# Surrogate-model predictions for known or invented materials

Within ML-r²SCAN, La3Pt4Si2 (C2/m) is found to have a resistivity times mean free path along worst axis of 38.6 ×10⁻¹⁶ Ω m².
Within ML-r²SCAN, Ca₄In₈Ga₉Au (No. 71) is found to have a resistivity times mean free path along worst axis of 30.9 ×10⁻¹⁶ Ω m².
Within ML-r²SCAN, CaYFe (C2/m) is found to have a resistivity times mean free path along worst axis of 58 ×10⁻¹⁶ Ω m².
LaMg₉Zn₃ (No. 12) was studied in ML-r²SCAN, where its resistivity times mean free path along worst axis equals 26.2 ×10⁻¹⁶ Ω m².
Within ML-r²SCAN, MnCrAl₄ (No. 123) is found to have a resistivity times mean free path along worst axis of 87 ×10⁻¹⁶ Ω m².
Within ML-r²SCAN, La4AgZn3 (Pmm2) is found to have a resistivity times mean free path along worst axis of 31.5 ×10⁻¹⁶ Ω m².
Within ML-r²SCAN, Ca₂Fe₂Ga₃Sn (No. 8) is found to have a resistivity times mean free path along worst axis of 49.7 ×10⁻¹⁶ Ω m².
ScPd₅B (No. 123) was studied in ML-r²SCAN, where its resistivity times mean free path along worst axis equals 20.1 ×10⁻¹⁶ Ω m².
Within ML-r²SCAN, Ba₃Tb₉Sn₃GeIr₂ (No. 12) is found to have a resistivity times mean free path along worst axis of 85 ×10⁻¹⁶ Ω m².
La₄Zn₃Ge (No. 123) was studied in ML-r²SCAN, where its resistivity times mean free path along worst axis equals 27.0 ×10⁻¹⁶ Ω m².
V4Fe5Al (P4/mmm) was studied in ML-r²SCAN, where its resistivity times mean free path along worst axis equals 32.3 ×10⁻¹⁶ Ω m².
Within ML-r²SCAN, Cr₃Rh₄Tl (No. 139) is found to have a resistivity times mean free path along worst axis of 19.1 ×10⁻¹⁶ Ω m².
Within ML-r²SCAN, Sc3IrAu2Al3 (P-62m) is found to have a resistivity times mean free path along worst axis of 24.1 ×10⁻¹⁶ Ω m².
Sc₂MgPd₄Zn (No. 166) was studied in ML-r²SCAN, where its resistivity times mean free path along worst axis equals 9.3 ×10⁻¹⁶ Ω m².
Ni₂Cu₃Au₄ (No. 139) was studied in ML-r²SCAN, where its resistivity times mean free path along worst axis equals 11.7 ×10⁻¹⁶ Ω m².
La₄CoIr (No. 65) was studied in ML-r²SCAN, where its resistivity times mean free path along worst axis equals 28.7 ×10⁻¹⁶ Ω m².
Sc₆ZrTe₂ (No. 189) was studied in ML-r²SCAN, where its resistivity times mean free path along worst axis equals 44.9 ×10⁻¹⁶ Ω m².
TiAl6NiPt8 (P4mm) was studied in ML-r²SCAN, where its resistivity times mean free path along worst axis equals 30.4 ×10⁻¹⁶ Ω m².
Within ML-r²SCAN, Mo₂Pd₅Ru₈O₅ (No. 59) is found to have a resistivity times mean free path along worst axis of 72 ×10⁻¹⁶ Ω m².
Within ML-r²SCAN, SrCaGa₄ (No. 71) is found to have a resistivity times mean free path along worst axis of 34.2 ×10⁻¹⁶ Ω m².
Within ML-r²SCAN, ZrTiCo (No. 129) is found to have a resistivity times mean free path along worst axis of 13.1 ×10⁻¹⁶ Ω m².
Within ML-r²SCAN, SnNb₃S₆ (No. 17) is found to have a resistivity times mean free path along worst axis of 261 ×10⁻¹⁶ Ω m².
ScFe₃ (No. 123) was studied in ML-r²SCAN, where its resistivity times mean free path along worst axis equals 16.4 ×10⁻¹⁶ Ω m².
Within ML-r²SCAN, BaIrZnGa₂ (No. 123) is found to have a resistivity times mean free path along worst axis of 24.1 ×10⁻¹⁶ Ω m².
Within ML-r²SCAN, Pt₃CuZn₂ (No. 65) is found to have a resistivity times mean free path along worst axis of 12.6 ×10⁻¹⁶ Ω m².
Sc₃SbN (No. 63) was studied in ML-r²SCAN, where its resistivity times mean free path along worst axis equals 41.2 ×10⁻¹⁶ Ω m².
Ni4V2In3C3 (P-4m2) was studied in ML-r²SCAN, where its resistivity times mean free path along worst axis equals 55 ×10⁻¹⁶ Ω m².
Within ML-r²SCAN, SnNi8 (I4/mmm) is found to have a resistivity times mean free path along worst axis of 9.3 ×10⁻¹⁶ Ω m².
Within ML-r²SCAN, Ba₂InSn₂ (No. 12) is found to have a resistivity times mean free path along worst axis of 217 ×10⁻¹⁶ Ω m².
Zr₃Al₃Zn₄Ru₈ (No. 123) was studied in ML-r²SCAN, where its resistivity times mean free path along worst axis equals 29.4 ×10⁻¹⁶ Ω m².
Cu₂Au₈Al (No. 12) was studied in ML-r²SCAN, where its resistivity times mean free path along worst axis equals 12.3 ×10⁻¹⁶ Ω m².
LuMgAl₃Ni₃Rh₂ (No. 156) was studied in ML-r²SCAN, where its resistivity times mean free path along worst axis equals 16.7 ×10⁻¹⁶ Ω m².